In place of calculations or measurements, all entries below give a machine-learned model's estimate of what the named method would yield. Some random noise has been added.

For RuAl (110) deposited over 12.3 atoms/nm² of chlorine on LaAlO3 (10-14) (remark: this method failed a lab check: a work of adhesion's change between two substrates), ML-r2SCAN+rVV10 gives the relaxed adhesion energy (work per area to split the interface, minimized over which surface keeps the impurity) as 1.0 J/m2.
We consider vanadium on Ge's site next to Y on Ge's site in diamond-cubic Ge (Fd-3m), for which the ML-HSE06 Eb (neutral pair from neutral constituents, > 0 is attractive) is 2.6 eV.
Note that the ML-r2SCAN best-site segregation energy for an extra hafnium atom between lattice sites at the plane of contact between Hf and Si (110) (remark: an idealized interface) is -2.7 eV.
With ML-r2SCAN, the segregation energy (best interface site versus semiconductor bulk, negative values favour pile-up) for the As_Si substitutional defect located at the SiGe3 (001)/amorphous Ta0.8Zr0.2O2.4 boundary (remark: an idealized interface; a learned potential made the glass) is -0.7 eV.
The ML-HSE06 data give the incremental interstitial binding energy for an extra iron atom between lattice sites added to the Ge4V complex in diamond cubic Si (Fd-3m) (remark: all defects neutral) as 3.6 eV.
ML-HSE06 puts the trap binding energy (last interstitial only, all species neutral, positive if trapped) for one carbon atom in an interstitial position trapped by the vacancy-dopant cluster BV in diamond-cubic Ge (Fd-3m) at about 4.7 eV.
We report the ML-HSE06 complex binding energy (neutral pair from neutral constituents, positive means attraction) for O on the Si site neighboring In on the Ge site in zinc-blende SiGe (ordered arrangement of the alloy atoms) as 1.9 eV.
Applied to the Al2V complex in diamond-cubic Ge (Fd-3m) after capturing tungsten at an interstitial site, ML-HSE06 gives the capture energy (drop in energy on adding one neutral interstitial to the neutral cluster) as 2.82 eV.
